Properties predicted by machine learning for known or invented materials:

ML-r2SCAN with HSE06 band edges gives an YB$_{12}$ contact on O-terminated diamond(001) (remark: this method failed a lab check) a Schottky barrier Φ$_{n}$ of 3.30 eV.